{"formula": "Y2CrO6", "sg": "P-1", "case": "(010) surface, from the bulk band edges", "xc": "ML-r2SCAN", "ionization potential [eV]": 7.14}
{"formula": "Ag2AlF5", "sg": "Immm", "case": "(100) surface plane, from the bulk band edges", "xc": "ML-HSE06", "ionization potential [eV]": 7.81}
{"formula": "SrBiCuSe3", "sg": "Cmcm", "case": "(010) surface plane, from the bulk band edges", "xc": "ML-r2SCAN+rVV10", "ionization potential [eV]": 3.79}
{"formula": "ZnSnAsP", "sg": "Cc", "case": "(31-1) surface plane, from the bulk band edges", "xc": "ML-r2SCAN", "ionization potential [eV]": 5.12}
{"formula": "Ta2CO7", "sg": "P-1", "case": "(012) surface plane, from the bulk band edges", "xc": "ML-r2SCAN+rVV10", "ionization potential [eV]": 8.64}
{"formula": "Na5SiO4", "sg": "Pnnm", "case": "(110) surface plane, from the bulk band edges", "xc": "ML-HSE06", "ionization potential [eV]": 2.97}
{"formula": "Na2GeAs2S6", "sg": "P-3", "case": "(01-12) surface, from the bulk band edges", "xc": "ML-r2SCAN+rVV10", "ionization potential [eV]": 5.84}
{"formula": "Ca2PMoO6", "sg": "C2/m", "case": "(111) surface, from the bulk band edges", "xc": "ML-r2SCAN+U", "ionization potential [eV]": 4.44}
{"formula": "Rb2VO2F3", "sg": "Pnma", "case": "(001) surface plane, from the bulk band edges", "xc": "ML-HSE06", "ionization potential [eV]": 6.59}
{"formula": "Na2Pr4O2Br9", "sg": "P2_1/m", "case": "(001) surface plane, from the bulk band edges", "xc": "ML-r2SCAN", "remark": "4f levels left out", "ionization potential [eV]": 3.21}
{"formula": "CdZnAs4", "sg": "P4_1", "case": "(110) surface plane, from the bulk band edges", "xc": "ML-r2SCAN", "ionization potential [eV]": 4.93}
{"formula": "HgY2Te2Se2", "sg": "P2/m", "case": "(100) surface plane, from the bulk band edges", "xc": "ML-r2SCAN+rVV10", "ionization potential [eV]": 5.54}